Estimated by a model fitted to DFT

| formula | functional | remark | result |
|---|---|---|---|
| Pm-3m TmAu(111) on R-3 ZnSnF6(01-12) | ML-r²SCAN+rVV10 | this method failed a lab check: work of separation | interface separation energy 3.85 J m-2 |
| NiB(110)/Nd2O3(0001) stack | ML-r²SCAN+rVV10 | this method failed a lab check: work of separation | interface separation energy 1.41 J m-2 |
| Pm-3m TmIn3(100) on C2/m CuNbO3(110) | ML-r²SCAN+rVV10 | this method failed a lab check: work of separation | interface separation energy 1.94 J m-2 |
| RbLuO2(10-14)/RbI(110) stack | ML-r²SCAN+rVV10 | - | interface separation energy 0.43 J m-2 |
| Ti2GaN(0001)/As2Te3(100) stack | ML-r²SCAN+rVV10 | this method failed a lab check: work of separation | interface separation energy 3.17 J m-2 |
| Ag3Sn(100)/ScGe(001) stack | ML-r²SCAN+rVV10 | - | interface separation energy 1.55 J m-2 |
| Pm-3m SrMnO3(110) on Pnma NaMgF3(001) | ML-r²SCAN+rVV10 | - | interface separation energy 1.67 J m-2 |
| ZrNi3(10-10)/Cu(111) stack | ML-r²SCAN+rVV10 | - | interface separation energy 4 J m-2 |
| Pm-3m NbO(100) on Fm-3m BaO(100) | ML-r²SCAN+rVV10 | this method failed a lab check: work of separation | interface separation energy 1.5 J m-2 |
| P63/mmc Re(0001) on P-3m1 CaCd2Sb2(01-11) | ML-r²SCAN+rVV10 | this method failed a lab check: work of separation | interface separation energy 1.96 J m-2 |
| Fm-3m Co2MnSi(110) on I4mm Pb2ZrTiO6(110) [perovskite (100)] | ML-r²SCAN+rVV10 | this method failed a lab check: work of separation | interface separation energy 1.44 J m-2 |
| Cu(001) bonded to rock salt-type TiC(001) | ML-r²SCAN+rVV10 | this method has passed no lab check, and failed one on pairs that react | work of interfacial separation per unit area 2.43 J m-2 |
| Pm-3m YbPd(111) on P4/mbm YB4(100) | ML-r²SCAN+rVV10 | - | interface separation energy 3.04 J m-2 |
| Fm-3m SrSe(100) on Pm-3m KMgF3(100) | ML-r²SCAN+rVV10 | - | interface separation energy 0.47 J m-2 |
| RbBr(110)/BAs(110) stack | ML-r²SCAN+rVV10 | - | interface separation energy 0.45 J m-2 |
| P63/mcm Y5Ge3(0001) on Pnma Ni2Si(101) | ML-r²SCAN+rVV10 | - | interface separation energy 2.98 J m-2 |